Q: What does ML-r2SCAN+rVV10 give for In<sub>3</sub>SbS<sub>6</sub> in No. 12?
A: The crystallographic density D<sub>x</sub> is 4.57 g/cm^3.

Q: What does ML-r2SCAN shifted to the HSE06 gap give for Ca<sub>2</sub>SrReO<sub>6</sub> in No. 148?
A: The ordinary index n<sub>o</sub> at 589 nm (E ⊥ c) is 1.73.

Q: What does ML-r2SCAN+rVV10 and r2SCAN give for LaCuTeSe in No. 14?
A: The total infrared absorption intensity is 876 km/mol.

Q: What does ML-r2SCAN meta-GGA give for Ti<sub>5</sub>B<sub>4</sub>N<sub>3</sub> in No. 164?
A: The reflectivity at 650 nm is 51.6 %.

Q: What does ML-r2SCAN with spin–orbit coupling give for Sc<sub>8</sub>SnSi<sub>7</sub>O<sub>28</sub> in No. 8?
A: The coefficient α of the linear-in-k spin splitting in the conduction band is 0.0587 eV Å.

Q: What does ML-r2SCAN meta-GGA give for SrNi<sub>3</sub>Se<sub>4</sub> in No. 63?
A: The magnetisation μ<sub>0M</sub> is 0.004 T.

Task: estimate the ML-r2SCAN, against HSE06's band edges result for interstitial Cl in Hf3SiO8 in P-43m.
Answer: trap depth of the deepest defect level, relative to the nearest band edge 2.42 eV

Q: What does ML-r2SCAN meta-GGA give for Ca<sub>3</sub>Dy<sub>6</sub>Te<sub>2</sub>PtO<sub>24</sub> in No. 39 (remark: 4f levels left out)?
A: The band gap pressure coefficient is 15 meV/GPa.